Task: estimate the ML-r2SCAN+rVV10 result for Ca<sub>6</sub>Sb<sub>3</sub>P (P2<sub>1</sub>/c, No. 14).
Answer: A^U 0.76

Task: estimate the ML-r2SCAN+U result for LaMoO4 (Cmcm).
Answer: A^U 3.7